Predictions of a model fitted to DFT for possibly hypothetical materials (not simulated directly):

Compound & Symmetry & Functional & Polaron binding energy Ep (holes) [meV] \\
\hline
MgBe2N2 & I4/mcm & ML-r²SCAN & 241 \\
tetragonal MgBeCd₂Se₄ & I-42m & ML-r2SCAN+rVV10 and r2SCAN & 37 \\
orthorhombic Li₃TaTe₂S₂ & Cmm2 & ML-r2SCAN+rVV10 and r2SCAN & 37 \\
Ho3ScSe15O5 & C2/c & ML-r²SCAN & 40 \\
monoclinic KNb₁₃O₃₃ & P2/c & ML-r²SCAN & 448 \\
triclinic Gd₂Ag₂TeSeSO & P-1 & ML-r²SCAN & 40 \\
hexagonal La₃LiSnS₇ & P6₃ & ML-r²SCAN & 74 \\
tetragonal CuGaAl₂S₄ & I-4 & ML-r2SCAN+rVV10 and r2SCAN & 48 \\
orthorhombic Bi₂TiSe₅ & Cmc2₁ & ML-r²SCAN & 22.5 \\
tetragonal Ac₂ZnO₄ & P4₂/ncm & ML-r2SCAN+U & 206 \\
orthorhombic AcLuO₃ & Pnma & ML-r²SCAN & 258 \\
orthorhombic Sc₂AlN₃ & Cmc2₁ & ML-r²SCAN & 138 \\
Cu2CdSiSeO3 & Cm & ML-r²SCAN & 99 \\
HoOI & P4/nmm & ML-r2SCAN+rVV10 and r2SCAN & 101 \\
BaNiO3 & R-3 & ML-r2SCAN+U & 139 \\
monoclinic Ba₃GaTiN₄ & C2 & ML-r²SCAN & 93 \\
rhombohedral Cr₃Bi₃S₄O₈F₃ & R3m & ML-r²SCAN & 198 \\
orthorhombic BaBe₆Si₆Sb₃As₁₀ & Ima2 & ML-r²SCAN & 7.8 \\
Zr3GaFe3Pb6O24 & Cmc21 & ML-r²SCAN & 203 \\
tetragonal CdZnMn₂Te₄ & P-42m & ML-r2SCAN+rVV10 and r2SCAN & 18.1 \\
monoclinic AgInTeSe & Cc & ML-r²SCAN & 7.9 \\
V2Mo2O11 & Pmmn & ML-r²SCAN & 283 \\
KBeP & P63/mmc & ML-r²SCAN & 44 \\
trigonal Be₈Zn₈Cd₃HgSe₂₀ & P3m1 & ML-r2SCAN+rVV10 and r2SCAN & 37 \\